formula, method, remark, result
"InAs₀.₃₇₅P₀.₆₂₅/In₀.₃₇₅Ga₀.₆₂₅As₀.₈₁₂₅Sb₀.₁₈₇₅ heterojunction, coherently strained to (001)-oriented GaAs", ML-HSE06 + SOC, this method failed a lab check, Ev(InAs₀.₃₇₅P₀.₆₂₅) - Ev(In₀.₃₇₅Ga₀.₆₂₅As₀.₈₁₂₅Sb₀.₁₈₇₅) -0.5 eV
"In₀.₈₁₂₅Ga₀.₁₈₇₅As/In₀.₁₂₅Al₀.₈₇₅As₀.₄₃₇₅Sb₀.₅₆₂₅ heterojunction, coherently strained to (001)-oriented InP", ML-HSE06 + SOC, this method failed a lab check, Ev(In₀.₈₁₂₅Ga₀.₁₈₇₅As) - Ev(In₀.₁₂₅Al₀.₈₇₅As₀.₄₃₇₅Sb₀.₅₆₂₅) -0.1 eV
"InP/MgS₀.₆₂₅Te₀.₃₇₅ heterojunction, coherently strained to (001)-oriented InP", ML-HSE06 + SOC, this method failed a lab check, Ev(InP) - Ev(MgS₀.₆₂₅Te₀.₃₇₅) 0.4 eV
MgSe/GaSb on GaAs(110), ML-HSE06 + SOC, this method failed a lab check, Ev(MgSe) - Ev(GaSb) -2.5 eV
Ge/Si0.15625Ge0.84375 on Si0.46875Ge0.53125(110), ML-HSE06 + SOC, this method failed a lab check, Ev(Ge) - Ev(Si₀.₁₅₆₂₅Ge₀.₈₄₃₇₅) 0.2 eV
"In₀.₀₆₂₅Ga₀.₉₃₇₅As/Al₀.₅₆₂₅Ga₀.₄₃₇₅As heterojunction, coherently strained to (001)-oriented InP", ML-HSE06 + SOC, this method failed a lab check, Ev(In₀.₀₆₂₅Ga₀.₉₃₇₅As) - Ev(Al₀.₅₆₂₅Ga₀.₄₃₇₅As) 0.3 eV
"CdSe₀.₈₁₂₅Te₀.₁₈₇₅/GaAs₀.₁₂₅Sb₀.₈₇₅ heterojunction, coherently strained to (001)-oriented InAs₀.₉₃₇₅Sb₀.₀₆₂₅", ML-HSE06 + SOC, this method failed a lab check, Ev(CdSe₀.₈₁₂₅Te₀.₁₈₇₅) - Ev(GaAs₀.₁₂₅Sb₀.₈₇₅) -1.1 eV
GaAs0.125P0.875/GaP0.6875Sb0.3125 on GaAs(001), ML-HSE06 + SOC, this method failed a lab check, Ev(GaAs₀.₁₂₅P₀.₈₇₅) - Ev(GaP₀.₆₈₇₅Sb₀.₃₁₂₅) -0.4 eV
"Si₀.₀₃₁₂₅Ge₀.₉₆₈₇₅/GaAs₀.₄₃₇₅P₀.₅₆₂₅ heterojunction, coherently strained to (001)-oriented GaAs", ML-HSE06 + SOC, this method failed a lab check, Ev(Si₀.₀₃₁₂₅Ge₀.₉₆₈₇₅) - Ev(GaAs₀.₄₃₇₅P₀.₅₆₂₅) 0.7 eV
In0.1875Al0.8125As/Al0.25Ga0.75As0.875P0.125 on InP(001), ML-HSE06 + SOC, this method failed a lab check, Ev(In₀.₁₈₇₅Al₀.₈₁₂₅As) - Ev(Al₀.₂₅Ga₀.₇₅As₀.₈₇₅P₀.₁₂₅) -0.4 eV
"In₀.₆₈₇₅Al₀.₁₈₇₅Ga₀.₁₂₅As/InAs₀.₅P₀.₅ heterojunction, coherently strained to (001)-oriented InP", ML-HSE06 + SOC, this method failed a lab check, Ev(In₀.₆₈₇₅Al₀.₁₈₇₅Ga₀.₁₂₅As) - Ev(InAs₀.₅P₀.₅) 0.1 eV
"ZnSe/InP heterojunction, coherently strained to (001)-oriented ZnS", ML-HSE06 + SOC, this method failed a lab check, Ev(ZnSe) - Ev(InP) -0.6 eV
"InAs₀.₈₇₅Sb₀.₁₂₅/In₀.₃₁₂₅Al₀.₆₈₇₅As heterojunction, coherently strained to (001)-oriented In₀.₂₅Al₀.₇₅Sb", ML-HSE06 + SOC, this method failed a lab check, Ev(InAs₀.₈₇₅Sb₀.₁₂₅) - Ev(In₀.₃₁₂₅Al₀.₆₈₇₅As) 0.1 eV
"Ge/In₀.₃₁₂₅Al₀.₆₈₇₅P heterojunction, coherently strained to (001)-oriented In₀.₃₁₂₅Al₀.₆₈₇₅P", ML-HSE06 + SOC, this method failed a lab check, Ev(Ge) - Ev(In₀.₃₁₂₅Al₀.₆₈₇₅P) 1.5 eV
"In₀.₃₁₂₅Ga₀.₆₈₇₅P/GaP heterojunction, coherently strained to (001)-oriented GaAs", ML-HSE06 + SOC, this method failed a lab check, Ev(In₀.₃₁₂₅Ga₀.₆₈₇₅P) - Ev(GaP) -0.1 eV
"GaAs/Si₀.₅₃₁₂₅Ge₀.₄₆₈₇₅ heterojunction, coherently strained to (110)-oriented Ge", ML-HSE06 + SOC, this method failed a lab check, Ev(GaAs) - Ev(Si₀.₅₃₁₂₅Ge₀.₄₆₈₇₅) -0.2 eV
In0.25Ga0.75As/GaAs0.625P0.375 on In0.25Ga0.75As(001), ML-HSE06 + SOC, this method failed a lab check, Ev(In₀.₂₅Ga₀.₇₅As) - Ev(GaAs₀.₆₂₅P₀.₃₇₅) 0.0 eV
"In₀.₄₃₇₅Ga₀.₅₆₂₅As₀.₉₃₇₅Sb₀.₀₆₂₅/Hg₀.₂₅Mg₀.₇₅S₀.₉₃₇₅Te₀.₀₆₂₅ heterojunction, coherently strained to (001)-oriented In₀.₉₃₇₅Ga₀.₀₆₂₅P", ML-HSE06 + SOC, this method failed a lab check, Ev(In₀.₄₃₇₅Ga₀.₅₆₂₅As₀.₉₃₇₅Sb₀.₀₆₂₅) - Ev(Hg₀.₂₅Mg₀.₇₅S₀.₉₃₇₅Te₀.₀₆₂₅) 1.4 eV
Al0.375Ga0.625As/Al0.25Ga0.75As on InP(001), ML-HSE06 + SOC, this method failed a lab check, Ev(Al₀.₃₇₅Ga₀.₆₂₅As) - Ev(Al₀.₂₅Ga₀.₇₅As) -0.1 eV
"Hg₀.₂₅Cd₀.₇₅Se₀.₀₆₂₅Te₀.₉₃₇₅/Zn₀.₃₇₅Mg₀.₆₂₅Te heterojunction, coherently strained to (001)-oriented CdTe", ML-HSE06 + SOC, this method failed a lab check, Ev(Hg₀.₂₅Cd₀.₇₅Se₀.₀₆₂₅Te₀.₉₃₇₅) - Ev(Zn₀.₃₇₅Mg₀.₆₂₅Te) 0.4 eV
"MgS₀.₃₇₅Se₀.₆₂₅/GaAs₀.₀₆₂₅Sb₀.₉₃₇₅ heterojunction, coherently strained to (110)-oriented InP", ML-HSE06 + SOC, this method failed a lab check, Ev(MgS₀.₃₇₅Se₀.₆₂₅) - Ev(GaAs₀.₀₆₂₅Sb₀.₉₃₇₅) -2.5 eV
"In₀.₃₁₂₅Ga₀.₆₈₇₅As/In₀.₃₇₅Ga₀.₆₂₅As₀.₉₃₇₅Sb₀.₀₆₂₅ heterojunction, coherently strained to (001)-oriented GaAs", ML-HSE06 + SOC, this method failed a lab check, Ev(In₀.₃₁₂₅Ga₀.₆₈₇₅As) - Ev(In₀.₃₇₅Ga₀.₆₂₅As₀.₉₃₇₅Sb₀.₀₆₂₅) -0.1 eV
"In₀.₆₈₇₅Al₀.₀₆₂₅Ga₀.₂₅As/Al₀.₆₈₇₅Ga₀.₃₁₂₅As heterojunction, coherently strained to (001)-oriented GaAs", ML-HSE06 + SOC, this method failed a lab check, Ev(In₀.₆₈₇₅Al₀.₀₆₂₅Ga₀.₂₅As) - Ev(Al₀.₆₈₇₅Ga₀.₃₁₂₅As) 0.6 eV
"Cd₀.₃₁₂₅Mg₀.₆₈₇₅S/Hg₀.₅Zn₀.₅S heterojunction, coherently strained to (001)-oriented GaP₀.₇₅Sb₀.₂₅", ML-HSE06 + SOC, this method failed a lab check, Ev(Cd₀.₃₁₂₅Mg₀.₆₈₇₅S) - Ev(Hg₀.₅Zn₀.₅S) -0.9 eV